A fitted model's guesses (not first-principles results).

ML-r2SCAN+rVV10 run on C₁₃H₁₁CuVO₄ (Cc) finished: effective mass (holes) = 19 m0